Learned estimates of DFT results for known or invented materials (not simulated directly).

Calculations on the hexagonal Mg(0001)/tetragonal RbAlF4(100) interface, lattice match 2 with ML-r²SCAN+rVV10 with HSE06 band edges (remark: this method failed a lab check) yield a Φ_Bn of 2.43 eV.
With ML-r²SCAN+rVV10 with HSE06 band edges, we obtain for the cementite-type Cr3C(011)/HfO2(001) [Pbca] interface (remark: this method failed a lab check) a Φ_Bn of 1.53 eV.
With ML-r²SCAN+rVV10 with HSE06 band edges, we obtain for I-4 Zr3Te(100) on Fm-3m NaBr(100) (remark: this method failed a lab check) a Φ_Bn of 0.76 eV.
Calculations on the bct In(101)/tetragonal Ba2HfS4(001) interface with ML-r²SCAN+rVV10 with HSE06 band edges (remark: this method failed a lab check) yield a Φ_Bn of -0.34 eV.
With ML-r²SCAN+rVV10 with HSE06 band edges, we obtain for P63/mmc Co(0001) on I23 Bi12GeO20(100) (remark: this method failed a lab check) a Φ_Bn of 0.96 eV.
With ML-r²SCAN+rVV10 with HSE06 band edges, we obtain for the bcc Cr(111)/orthorhombic Sr2PdO3(001) interface (remark: this method failed a lab check) a Φ_Bn of 0.53 eV.
With ML-r²SCAN+rVV10 with HSE06 band edges, we obtain for the cubic BaMoO3(100)/cubic ZnS(110) interface (remark: this method failed a lab check) a Φ_Bn of 0.94 eV.
Calculations on I41md NbP(101) on Cmcm SnSe(111) with ML-r²SCAN+rVV10 with HSE06 band edges (remark: this method failed a lab check) yield a Φ_Bn of 0.15 eV.
With ML-r²SCAN+rVV10 with HSE06 band edges, we obtain for the fcc Cu(100)/cubic Rb2Se(111) interface (remark: this method failed a lab check) a Φ_Bn of 0.75 eV.
Calculations on the cubic PtSn2(111)/cubic InSb(111)B interface with ML-r²SCAN+rVV10 with HSE06 band edges (remark: this method failed a lab check) yield a Φ_Bn of -0.01 eV.
With ML-r²SCAN+rVV10 with HSE06 band edges, we obtain for the orthorhombic NiSi(001)/B1 LiF(100) interface (remark: this method failed a lab check) a Φ_Bn of 4.95 eV.
With ML-r²SCAN+rVV10 with HSE06 band edges, we obtain for the face-centered cubic Pt(111)/orthorhombic AlInN2(100) [wurtzite (11-20)] interface (remark: this method failed a lab check) a Φ_Bn of 0.99 eV.
Calculations on the α-Ta(110)/trigonal BiPO4(0001) interface with ML-r²SCAN+rVV10 with HSE06 band edges (remark: this method failed a lab check) yield a Φ_Bn of 1.88 eV.
With ML-r²SCAN+rVV10 with HSE06 band edges, we obtain for C2/m Nb2Se(100) on R-3m Sr3P2O8(0001) (remark: this method failed a lab check) a Φ_Bn of 4.47 eV.
With ML-r²SCAN+rVV10 with HSE06 band edges, we obtain for Pm-3m TmAu(110) on R-3m B6As(10-11) (remark: this method failed a lab check; 4f levels left out) a Φ_Bn of 1.50 eV.
Calculations on the cubic Ir(111)/hexagonal WS2(0001) interface with ML-r²SCAN+rVV10 with HSE06 band edges (remark: this method failed a lab check) yield a Φ_Bn of 0.78 eV.